# Properties predicted by machine learning for possibly hypothetical materials

formula & symmetry & theory & formation enthalpy [eV per atom] \\
\hline
ScGa2HBrCl9 & P-3m1 & ML-r2SCAN+rVV10 & -1.49 \\